Estimates, from a fitted model

For each compound: ML-estimated energy gap [eV]; ML-estimated modulus of compression [GPa]; ML-estimated formation enthalpy [eV per atom]
Nd0.99Gd0.01ScO3, 5.63, 180, -3.90
Sr2Ca3H10, 3.81, 44, -0.62
Ba2GaSbO6 (#87), 3.15, 160, -2.56
TlHgSeS, 1.27, 28, -0.27
NiCu2O4, 0.75, 140, -0.80
GaAgGe2Bi4Se11, 0.94, 40, -0.35
RbIn0.06Y0.94O2, 5.20, 90, -2.98
NaYS2O6, 5.84, 46, -2.24